This document contains no calculations or measurements, only machine-learned estimates of what each named method would give. Some random noise has been added.

Checked the surrogate r2SCAN+rVV10 relaxed separation energy per unit area for Rh(111) deposited over O at an areal density of 4.4 nm^-2 on PdCoO2(01-12) (remark: this method has passed no lab check, and failed one on pairs that react) and got 1.40 J/m².
In the case of the C interstitial held at the vacancy-dopant cluster N3V in germanium, the interstitial trapping energy (energy before capture minus energy after, neutral charge states throughout) from surrogate HSE06 hybrid DFT is about 3.8 eV.
According to surrogate HSE06 hybrid DFT, the binding energy E<sub>b</sub> for neutral defects (> 0 is attractive) for a pair made of an interstitial Mn atom and a N dopant on an O site in monoclinic zirconium(IV) oxide equals about 3.86 eV.
As for substitutional Zr complexed with a Li interstitial in silicon-I, the binding energy (positive if they attract) (between neutral defects) with surrogate HSE06 hybrid DFT comes out at about 0.93 eV.
For the binding energy for neutral defects (positive = bound) for substitutional vanadium on the Si site complexed with interstitial Zn in zinc-blende Si₀.₅Ge₀.₅ (ordered alloy), the surrogate HSE06 hybrid DFT value is 2.81 eV.
Method: surrogate HSE06 hybrid DFT; property: E_bind (> 0 is attractive) for neutral pair from neutral constituents; structure: the Li interstitial paired with Bi substituting for Al in AlN (aluminum nitride); value: about 0.9 eV.
Using surrogate HSE06 hybrid DFT, we find that the pairing energy (positive if bound) for neutral defects for H_Ge-Mo_i in diamond-cubic germanium is 2.2 eV.
Surrogate HSE06 hybrid DFT predicts the pair binding energy (neutral defects, positive if bound) for Se on Ge's site next to interstitial Au in zinc-blende SiGe (F-43m, an ordered alloy) to be 1.2 eV.
